crystal & symmetry & case & functional & remark & result \\
\hline
BiCrAsO & P4/nmm, No. 129 & - & ML-r2SCAN & - & shear modulus 18.2 GPa \\
W & Pm-3n & dilute Zn solute & ML-r2SCAN & - & enthalpy of dissolution of the solute from its elemental form 0.99 eV \\
glassy As21Se79 (at.%) & - & - & ML-r2SCAN with HSE06's shift & a learned potential made the glass; this method failed a lab check & predicted E_Tauc 1.51 eV \\
amorphous SiO2/HfO2 with an oxide layer of 50% Lu and 50% Ga & - & - & ML-r2SCAN & a learned potential made the glass; this method failed a lab check; the HfO2 is largely crystalline & threshold voltage shift ΔV_th -0.083 V \\
Sc8Ga3Co3 & P6_3/mmc, No. 194 & (20-23) surface plane & ML-r2SCAN & - & E_vac − E_F 3.47 eV \\
MgCa10V2O16 & R-3m, No. 166 & - & ML-r2SCAN+U & - & E_form -3.09 eV per atom \\
crystalline Mo3Ir on amorphous Al2O3 with 7 O/nm² between them & - & - & ML-r2SCAN & a learned potential made the glass & ideal work of separation with unrelaxed surfaces 1.88 J m⁻² \\
Rb3LaSb2O6 & P-3m1, No. 164 & - & ML-HSE06 & - & E_form -1.98 eV per atom \\
glassy Ge22As30Sb48 (at.%) & - & - & ML-r2SCAN with HSE06's shift & a learned potential made the glass; this method failed a lab check & predicted E_Tauc 0.28 eV \\
Ti16In2Ru7O8 & I4mm, No. 107 & (100) surface plane & ML-r2SCAN & - & r²SCAN adsorption energy of F -2.36 eV \\
Cd4SeS3 & R3m & N on S's site, in the growth that favours it most & ML-r2SCAN+rVV10 with HSE06 band edges & further charges may be stable & energy of defect formation with the Fermi level at the gap centre 2.89 eV \\
glassy Si28Te40S32 (at.%) & - & - & ML-r2SCAN+rVV10 & a learned potential made the glass & density (d) 3.47 g/cm³ \\
amorphous Ag65Mg25Al10 oxide & - & - & ML-r2SCAN+rVV10 & a learned potential made the glass & formation energy E_f -1.43 eV per atom \\
ordered AgGaTe1.5Se0.5 & C2, No. 5 & silver vacancy (V_Ag), under the most favorable growth conditions for the defect & ML-r2SCAN+rVV10 with HSE06 band edges & further charges may be stable & energy of defect formation with the Fermi level at the gap centre -0.05 eV \\
Mg3Be4ON4 & R-3m, No. 166 & - & ML-r2SCAN & - & predicted band gap E_g 4.71 eV \\
Mo2WN6F12 & P-1, No. 2 & - & ML-HSE06 & - & electronic part of the relative permittivity (ε_el) 2.37 \\